Rough figures, taken from calculations and perturbed at random

We ran approximate HSE06 on Cu(i)(+2) in monoclinic ZrO2 (unpaired electrons: 1) and found that its migration barrier (in all three dimensions) is 3.29 eV.